{"formula": "monoclinic ordered CaHf0.5Zr0.5Sb2", "sg": "P2/m", "case": "neutral vacancy on the Ca sublattice, Ca-rich", "xc": "ML-r2SCAN+rVV10", "formation energy [eV]": 3.64}
{"formula": "tetragonal Nb2RaO3", "sg": "I4/mmm", "case": "neutral vacancy on the O sublattice, O-rich", "xc": "ML-r²SCAN", "formation energy [eV]": 6.03}
{"formula": "Ti12TeC2SN2", "sg": "P42/mnm", "case": "neutral N vacancy, N-rich", "xc": "ML-r²SCAN", "formation energy [eV]": 4.32}
{"formula": "tetragonal In3ZrBN", "sg": "I4/mmm", "case": "neutral vacancy on the N sublattice, N-rich", "xc": "ML-r²SCAN", "formation energy [eV]": 2.74}
{"formula": "monoclinic PaGaO4", "sg": "P2/c", "case": "neutral vacancy on the O sublattice, O-rich", "xc": "ML-r²SCAN", "formation energy [eV]": 5.12}
{"formula": "ScVC2", "sg": "R-3m", "case": "neutral V vacancy, V-rich", "xc": "ML-r²SCAN", "formation energy [eV]": 5.22}
{"formula": "monoclinic RuMo2Zn6Mg2La", "sg": "P2", "case": "neutral vacancy on the Mo sublattice, Mo-rich", "xc": "ML-r²SCAN", "formation energy [eV]": 1.43}
{"formula": "monoclinic Ca6Se5", "sg": "C2/m", "case": "neutral vacancy on the Ca sublattice, Ca-rich", "xc": "ML-r2SCAN+rVV10", "formation energy [eV]": 1.29}
{"formula": "Ag2PtF8", "sg": "C2/m", "case": "neutral Ag vacancy, Ag-rich", "xc": "ML-r²SCAN", "formation energy [eV]": 3.14}
{"formula": "monoclinic Ti3Sc2Li3N4", "sg": "Pm", "case": "neutral vacancy on the N sublattice, N-rich", "xc": "ML-r²SCAN", "formation energy [eV]": 4.53}
{"formula": "tetragonal Mo2SrO4", "sg": "I41/amd", "case": "neutral vacancy on the Mo sublattice, Mo-rich", "xc": "ML-r2SCAN+U", "formation energy [eV]": 1.96}
{"formula": "tetragonal InAuSe2", "sg": "I-42d", "case": "neutral vacancy on the Se sublattice, Se-rich", "xc": "ML-r²SCAN", "formation energy [eV]": 1.57}
{"formula": "tetragonal RaIn2Sb7Rh6", "sg": "P-4m2", "case": "neutral vacancy on the Sb sublattice, Sb-rich", "xc": "ML-r²SCAN", "formation energy [eV]": 1.98}
{"formula": "GaSb", "sg": "P63mc", "case": "neutral Sb vacancy, Sb-rich", "xc": "ML-r²SCAN", "formation energy [eV]": 2.98}
{"formula": "monoclinic copper antimony disulfide", "sg": "Cc", "case": "neutral vacancy on the Sb sublattice, Sb-rich", "xc": "ML-r²SCAN", "formation energy [eV]": 1.59}
{"formula": "trigonal VGa35N36", "sg": "P3m1", "case": "neutral vacancy on the N sublattice, N-rich", "xc": "ML-r²SCAN", "formation energy [eV]": 2.78}
{"formula": "tetragonal Ba2O4GaSi3", "sg": "P-4m2", "case": "neutral vacancy on the Ga sublattice, Ga-rich", "xc": "ML-r²SCAN", "formation energy [eV]": 0.43}
{"formula": "orthorhombic trisodium phosphate", "sg": "Pmn21", "case": "neutral vacancy on the O sublattice, O-rich", "xc": "ML-r2SCAN+U", "formation energy [eV]": 5.27}
{"formula": "monoclinic Ti4Th2CsSbTeO18", "sg": "P21/c", "case": "neutral vacancy on the O sublattice, O-rich", "xc": "ML-HSE06", "formation energy [eV]": 2.06}
{"formula": "tetragonal Ir5DyY4", "sg": "P4/mmm", "case": "neutral vacancy on the Y sublattice, Y-rich", "xc": "ML-r²SCAN", "formation energy [eV]": 3.86}
{"formula": "Rb3Ba2NpS6", "sg": "C2/m", "case": "neutral Np vacancy, Np-rich", "xc": "ML-r2SCAN+rVV10", "formation energy [eV]": 8.24}
{"formula": "tetragonal Sn3Ca4P4S4O16", "sg": "I4/mmm", "case": "neutral vacancy on the Ca sublattice, Ca-rich", "xc": "ML-r²SCAN", "formation energy [eV]": 7.56}
{"formula": "cubic Co2Nb3N", "sg": "P4132", "case": "neutral vacancy on the Nb sublattice, Nb-rich", "xc": "ML-r²SCAN", "formation energy [eV]": 2.93}
{"formula": "orthorhombic Zr3WN6", "sg": "Cmc21", "case": "neutral vacancy on the N sublattice, N-rich", "xc": "ML-r²SCAN", "formation energy [eV]": 2.86}
{"formula": "monoclinic Cs3HS2O8", "sg": "C2/m", "case": "neutral vacancy on the H sublattice, H-rich", "xc": "ML-r²SCAN", "formation energy [eV]": 3.68}
{"formula": "hexagonal magnesium sulfide", "sg": "P63mc", "case": "neutral vacancy on the S sublattice, S-rich", "xc": "ML-r2SCAN+rVV10", "formation energy [eV]": 4.87}
{"formula": "hexagonal PdLaSi", "sg": "P-62m", "case": "neutral vacancy on the Si sublattice, Si-rich", "xc": "ML-r²SCAN", "formation energy [eV]": 1.49}
{"formula": "monoclinic C14H20Br2KO2P", "sg": "Cc", "case": "neutral vacancy on the Br sublattice, Br-rich", "xc": "ML-r2SCAN+rVV10", "formation energy [eV]": 2.27}
{"formula": "rhombohedral NbAlPb2O6", "sg": "R3", "case": "neutral vacancy on the O sublattice, O-rich", "xc": "ML-r²SCAN", "formation energy [eV]": 5.35}
{"formula": "tetragonal AlFe2Ge", "sg": "P4/mmm", "case": "neutral vacancy on the Ge sublattice, Ge-rich", "xc": "ML-r²SCAN", "formation energy [eV]": 0.65}
{"formula": "tetragonal Bi2Nb2As2O11", "sg": "P4mm", "case": "neutral vacancy on the Nb sublattice, Nb-rich", "xc": "ML-r²SCAN", "formation energy [eV]": 12.63}
{"formula": "CdC2O4", "sg": "P21/c", "case": "neutral Cd vacancy, Cd-rich", "xc": "ML-r2SCAN+U", "formation energy [eV]": 6.14}